Within ML-r²SCAN+rVV10 with HSE06 band edges, the Pd (100)/ML SnSe2 contact (remark: this method failed a lab check) is found to have a Schottky barrier height for electrons of 0.15 eV.

Within ML-r²SCAN+rVV10 with HSE06 band edges, the NbSe2/ML α-In2Se3 (tetrahedral In down) contact (remark: this method failed a lab check) is found to have a Schottky barrier height for electrons of 1.34 eV.

the TiTe2/ML MoSi2N4 contact was studied in ML-r²SCAN+rVV10 with HSE06 band edges (remark: this method failed a lab check), where its Schottky barrier height for electrons equals 1.36 eV.

Within ML-r²SCAN+rVV10 with HSE06 band edges, the NbSe2/ML MoSi2N4 contact (remark: this method failed a lab check) is found to have a Schottky barrier height for electrons of 1.90 eV.

monolayer SnS on Ca2N was studied in ML-r²SCAN+rVV10 with HSE06 band edges (remark: this method failed a lab check), where its Schottky barrier height for electrons equals 0.87 eV.

Within ML-r²SCAN+rVV10 with HSE06 band edges, monolayer MoS2 on AuIn2(111) (remark: this method failed a lab check) is found to have a Schottky barrier height for electrons of 0.42 eV.

Within ML-r²SCAN+rVV10 with HSE06 band edges, the TaN (100)/ML Bi2Se3 contact (remark: this method failed a lab check) is found to have a Schottky barrier height for electrons of -0.76 eV.

the graphite/ML SnO contact was studied in ML-r²SCAN+rVV10 with HSE06 band edges (remark: this method failed a lab check), where its Schottky barrier height for electrons equals 2.38 eV.

the Rh (110)/ML ZrSe2 contact was studied in ML-r²SCAN+rVV10 with HSE06 band edges (remark: this method failed a lab check), where its Schottky barrier height for electrons equals 0.43 eV.

Within ML-r²SCAN+rVV10 with HSE06 band edges, the Ni (111)/ML WSi2N4 contact (remark: this method failed a lab check) is found to have a Schottky barrier height for electrons of 0.78 eV.

the Y (10-10)/ML WSe2 contact was studied in ML-r²SCAN+rVV10 with HSE06 band edges (remark: this method failed a lab check), where its Schottky barrier height for electrons equals 0.84 eV.

Within ML-r²SCAN+rVV10 with HSE06 band edges, the HfN (100)/ML MoSi2N4 contact (remark: this method failed a lab check) is found to have a Schottky barrier height for electrons of -0.15 eV.

Within ML-r²SCAN+rVV10 with HSE06 band edges, monolayer PdS2 on RhTe2 (remark: this method failed a lab check) is found to have a Schottky barrier height for electrons of 0.96 eV.

the ZrSiSe/ML GaSe contact was studied in ML-r²SCAN+rVV10 with HSE06 band edges (remark: this method failed a lab check), where its Schottky barrier height for electrons equals 1.60 eV.

Within ML-r²SCAN+rVV10 with HSE06 band edges, monolayer TiS3 on TiS2 (remark: this method failed a lab check) is found to have a Schottky barrier height for electrons of 0.88 eV.

Within ML-r²SCAN+rVV10 with HSE06 band edges, the VTe2/ML SnS2 contact (remark: this method failed a lab check) is found to have a Schottky barrier height for electrons of 0.26 eV.